Surrogate-model predictions

Calculations on Ti$_6$Ge$_5$(010)/Mo$_2$B(001) with ML-estimated r2SCAN+rVV10 yield an interface separation energy of 4.12 J m⁻². With ML-estimated r2SCAN+rVV10, we obtain for cubic TaN(100)/SrZrN$_2$(10$\bar{1}$4) (remark: this method failed a lab check: work of separation) an interface separation energy of 1.27 J m⁻².